These calculated values have been blurred a little, so none is exact

formula & symmetry & case & method & remark & result \\
\hline
zinc blende AsGa & No. 216 & Li$_{i}$–In$_{Ga}$ & approximate HSE06 hybrid DFT & - & E$_b$ (neutral pair from neutral constituents, isolated defects minus complex) -0.17 eV \\
α-Al2O3 & R-3c & vacancy of O next to interstitial H & approximate HSE06 hybrid DFT & - & E$_b$ (V$_{O}$ (q = -2) + H$_{i}$ (q = -1) ⇌ (V$_{O}$-H$_{i}$) (q = -3), isolated defects minus complex) 0.65 eV \\
4H-CSi & - & N$_{C}$–Be$_{Si}$ & approximate HSE06 hybrid DFT & - & (−1/0) level's depth below the conduction band minimum 2.35 eV \\
AlN & No. 186 & H$_{i}$ diffusion, wurtzite, q = -1 & approximate r2SCAN meta-GGA & - & E$_{mig}$ along [0 0 1] 2.3 eV \\
m-O$_2$Zr & - & F$_{i}$–F$_{i}$ & approximate HSE06 hybrid DFT & F_i can rearrange into a lower defect & E$_b$ (Fermi level at the conduction band minimum, isolated defects minus complex) 0.05 eV \\
N$_4$Si$_3$ & No. 176 & He$_{i}$ diffusion, β-phase, q = 0 & approximate r2SCAN meta-GGA & - & E$_{mig}$ along [0 0 1] 0.2 eV \\
HfO$_2$ & No. 29 & Mn$_{i}$ diffusion, polar orthorhombic, q = 0, unpaired electrons: 1 & approximate r2SCAN meta-GGA & If the spin changes on the way, to 3 unpaired electrons, the barrier in r2SCAN could be as low as 1.61 eV; If the spin changes on the way, to 3 unpaired electrons, the barrier in HSE06 could be as low as 1.47 eV & E$_{mig}$ along [0 0 1] 2.1 eV \\
cubic BN & - & V$_{B}$–S$_{N}$ & approximate HSE06 hybrid DFT & - & E$_b$ (S$_{N}$ (q = +1) + V$_{B}$ (q = -2) ⇌ (S$_{N}$-V$_{B}$) (q = -1), isolated defects minus complex) 4.53 eV \\